Estimated by a model fitted to DFT

Q: What does estimated r2SCAN+rVV10 give for HfSe3 (10-1) (P2_1/m) on top of Na2O (111) (Fm-3m)?
A: The work of interfacial separation is 0.5 J m-2.